formula	functional	remark	mass per unit volume [g/cc]
amorphous Y65Nb35 oxide	ML-r2SCAN+rVV10	a learned potential made the glass	5.2